Estimates for ideal, clean interfaces

orthorhombic Ag2BaSnS4(010) with a rhombohedral PtTe(0001) overlayer by ML-r²SCAN+rVV10 (remark: this method failed a lab check: work of separation) → work of separation per unit area 0.36 J/m^2
W(110) [Im-3m] with a tetragonal NbTe4(111) overlayer by ML-r²SCAN+rVV10 → work of separation per unit area 2.58 J/m^2
cubic HgPo(100) with a tetragonal Ni3P(100) overlayer by ML-r²SCAN+rVV10 → work of separation per unit area 1.95 J/m^2
cubic Co2FeAl(110) with a hexagonal Co(10-10) overlayer by ML-r²SCAN+rVV10 → work of separation per unit area 4.52 J/m^2
hexagonal TaB2(0001) with a monoclinic Pt6Si5(001) overlayer by ML-r²SCAN+rVV10 → work of separation per unit area 4.4 J/m^2
rhombohedral BaSnF6(11-20) with a cubic Co(100) overlayer by ML-r²SCAN+rVV10 (remark: this method failed a lab check: work of separation) → work of separation per unit area 0.33 J/m^2
orthorhombic BaBr2(001) with a rhombohedral PdCoO2(0001) overlayer by ML-r²SCAN+rVV10 (remark: this method failed a lab check: work of separation) → work of separation per unit area 1.22 J/m^2
tetragonal SrGa4(103) with a tetragonal Zr2Ni(101) overlayer by ML-r²SCAN+rVV10 → work of separation per unit area 2.67 J/m^2
I41md TaAs(101) on I-43d Cu15Si4(110) by ML-r²SCAN+rVV10 → work of separation per unit area 2.89 J/m^2
TaN(10-10) [P-62m] with a hexagonal TaGe2(0001) overlayer by ML-r²SCAN+rVV10 → work of separation per unit area 3.8 J/m^2
orthorhombic Nb5B6(010) with an orthorhombic Ni2Ge(100) overlayer by ML-r²SCAN+rVV10 → work of separation per unit area 4.14 J/m^2
cubic GaN(100) with a tetragonal Zr2Si(001) overlayer by ML-r²SCAN+rVV10 (remark: this method failed a lab check: work of separation) → work of separation per unit area 5.65 J/m^2
Pm-3m PaIr3(111) on Pa-3 MgTe2(100) by ML-r²SCAN+rVV10 (remark: this method failed a lab check: work of separation) → work of separation per unit area 2.08 J/m^2
P-6m2 TaN(10-10) on P63/mmc Re(10-11) by ML-r²SCAN+rVV10 → work of separation per unit area 3.4 J/m^2
In(101) on top of Y-terminated YB2(11−21) (aluminium diboride structure) by ML-r²SCAN+rVV10 (remark: this method has passed no lab check, and failed one on pairs that react) → interface separation energy 1.82 J/m^2
orthorhombic Si2N2O(010) with a trigonal V6C5(0001) overlayer by ML-r²SCAN+rVV10 (remark: this method failed a lab check: work of separation) → work of separation per unit area 2.78 J/m^2
monoclinic Ta2O5(100) with an orthorhombic Si2N2O(100) overlayer by ML-r²SCAN+rVV10 → work of separation per unit area 3.02 J/m^2
rhombohedral Bi2Te2Se(0001) with a cubic Mo(100) overlayer by ML-r²SCAN+rVV10 (remark: this method failed a lab check: work of separation) → work of separation per unit area 2.17 J/m^2
hexagonal NbN(10-10) with a monoclinic MoO2(100) overlayer by ML-r²SCAN+rVV10 → work of separation per unit area 1.71 J/m^2
orthorhombic Ta3N5(001) with a hexagonal Tc(10-11) overlayer by ML-r²SCAN+rVV10 (remark: this method failed a lab check: work of separation) → work of separation per unit area 3.57 J/m^2
Fm-3m LaSb(100) on I4/mmm NbGa3(101) by ML-r²SCAN+rVV10 → work of separation per unit area 1.7 J/m^2
cubic Nb(100) with a cubic TaC(100) overlayer by ML-r²SCAN+rVV10 → work of separation per unit area 5.14 J/m^2
orthorhombic BaPdS2(010) with a tetragonal K2PtCl4(201) overlayer by ML-r²SCAN+rVV10 → work of separation per unit area 0.45 J/m^2
hexagonal HfB2(0001) with a hexagonal ZrTe(10-10) overlayer by ML-r²SCAN+rVV10 → work of separation per unit area 2.63 J/m^2
orthorhombic SrZnO2(001) with a tetragonal AlInAs2(112) [zincblende (110)] overlayer by ML-r²SCAN+rVV10 → work of separation per unit area 1.69 J/m^2
cubic Al(110) with a rhombohedral Bi4Se3(0001) overlayer by ML-r²SCAN+rVV10 → work of separation per unit area 0.63 J/m^2
tetragonal YVO4(100) with an orthorhombic FeAl6(001) overlayer by ML-r²SCAN+rVV10 (remark: this method failed a lab check: work of separation) → work of separation per unit area 1.3 J/m^2
Al3Sc(111) on AlPO4(10−12) (berlinite structure) by ML-r²SCAN+rVV10 (remark: this method failed a lab check: a work of adhesion's change between two substrates) → interface separation energy 0.79 J/m^2
I-4 Zr3Te(110) on Pm-3m KMgF3(100) by ML-r²SCAN+rVV10 (remark: this method failed a lab check: work of separation) → work of separation per unit area 0.94 J/m^2
Fm-3m ThO2(110) on F-43m InSb(110) by ML-r²SCAN+rVV10 → work of separation per unit area 0.45 J/m^2
cubic ZnSe2(100) with a cubic PbSe(100) overlayer by ML-r²SCAN+rVV10 → work of separation per unit area 0.57 J/m^2
cubic Cs2GeF6(111) with a trigonal SiTe2(0001) overlayer by ML-r²SCAN+rVV10 (remark: this method failed a lab check: work of separation) → work of separation per unit area 0.16 J/m^2